Estimates, from a fitted model

Columns: ML-estimated band gap [eV]; ML-estimated atomic volume Ω [Å³ per atom]; ML-estimated static dielectric constant; ML-estimated high-frequency dielectric constant
NaGd(PS3)2, 2.87 22.0 11.3 5.4
La2Ge2S7, 2.71 24.2 12.5 5.8
K3.95Cs0.05Zr3Se15, 1.85 28.3 13.3 6.5
Cd0.94Hg0.06S, 2.20 25.1 9.2 5.3
Sn0.94Si0.06S, 1.25 24.6 29.0 12.2
NaH3(SO3)2 (P2_1/c), 6.63 11.45 5.4 2.46
Sr2CaS6Te, 2.11 24.9 11.8 5.6
Cd0.16Be0.84Se, 3.70 18.58 8.1 5.7
Zr0.9V0.1O2, 3.23 11.47 24.7 4.69
AlC3NSeSBr5, 2.99 26.2 4.85 3.54
Zn0.01Ga0.99P0.95S0.05, 2.24 20.3 11.3 8.9
NaTe4SiHgAu0.08Ag0.92, 0.95 30.2 17.8 9.6
Li0.9Na0.1MgVO4, 3.44 10.99 8.6 3.46
Sr3S2O9, 7.55 13.29 11.8 2.79
KAg2InS3, 2.13 24.2 11.5 5.4
Sr3Bi1.06N0.9409Br0.0291O0.05, 0.88 28.6 25.2 9.0
CaCuP0.4As1.6O7 (P2_1/c), 3.01 12.61 8.2 3.11
CdGaGeO4F, 4.24 12.15 10.1 3.23
Ga4NdSbTe9, 0.75 30.8 23.9 12.2
MgAs2, 1.58 23.9 13.3 8.7
B5.7Pd0.3P, 2.78 8.88 8.6 7.7
Cu2ZnSnS2.24Se1.76, 1.29 21.3 12.0 8.0
(NH4)2IrI6, 1.32 20.4 5.9 4.46
Cu3Ni2SbN6 (R-3c), 1.09 11.26 13.2 10.8
Co5AgO8, 1.14 10.03 11.4 7.1
HgCl1.1H0.9, 4.05 21.7 11.3 3.82
PSn3SO3F3, 3.70 18.62 18.0 3.71
KSm(WO3)2, 0.88 12.78 18.3 5.8
CsAl(CrO4)2, 2.47 16.54 6.7 3.51
Rb3VGa2S7, 1.88 26.8 8.3 4.21
Li2H6IrO6, 1.70 8.10 8.1 3.53
Rb2ZnNa2S4, 2.83 26.0 8.7 3.63